Machine-learning estimates, not calculations

| Compound | Method | Work of separation (WoS) [J/m²] |
|---|---|---|
| film of HfRu(110) [Pm-3m] on TbHg(111) [Pm-3m] | ML-predicted r2SCAN+rVV10 | 3 |